Machine-learning estimates, not calculations

4H-SiC, Fe replacing a Si atom next to a C vacancy
functional: ML-HSE06
remark: shallow levels aren't counted
location of ε(+1/0) above the valence band edge: 1.24 eV